These calculated values have been blurred a little, so none is exact

wurtzite AlN, Al vacancy defect by approximate hybrid DFT (HSE06) (remark: v_Al can rearrange into a lower defect) → transition level ε(+1/0) measured down from the CBM 4.94 eV
h-BN (P63/mmc), Be on B's site next to Be on B's site by approximate hybrid DFT (HSE06) → transition level ε(-1/-2) measured down from the CBM 3.12 eV
ordered Hf0.5Zr0.5O2 (Pc), Hf-site Sc next to Hf-site Y, an ordered alloy by approximate hybrid DFT (HSE06) → transition level ε(0/-2) measured down from the CBM 4.51 eV
tetragonal rutile SnO2, Sn-site Ga next to Sn-site In by approximate hybrid DFT (HSE06) → transition level ε(-1/-2) measured down from the CBM 1.62 eV
zinc-blende AlAs, aluminum–arsenic divacancy by approximate hybrid DFT (HSE06) → transition level ε(0/-2) measured down from the CBM 0.63 eV
hexagonal GaN, Ga-site Al next to a Ga vacancy defect by approximate hybrid DFT (HSE06) → transition level ε(+1/0) measured down from the CBM 2.38 eV
monoclinic HfO2 (P2_1/c), Hf-site Ti next to an O vacancy defect by approximate hybrid DFT (HSE06) → transition level ε(+2/+1) measured down from the CBM 2.88 eV
monoclinic ZrO2 (P2_1/c), Zr-site Al next to O-site Cl by approximate hybrid DFT (HSE06) → transition level ε(0/-1) measured down from the CBM 0.01 eV
corundum (Al2O3), Al-site Mg next to Al-site Zr by approximate hybrid DFT (HSE06) → transition level ε(0/-1) measured down from the CBM 1.49 eV
monoclinic Ga2O3, Ga-site Zn next to the H interstitial by approximate hybrid DFT (HSE06) → transition level ε(+1/0) measured down from the CBM 3.48 eV
wurtzite ZnO, Zn-site Al next to an O vacancy defect by approximate hybrid DFT (HSE06) → transition level ε(+3/+1) measured down from the CBM 0.58 eV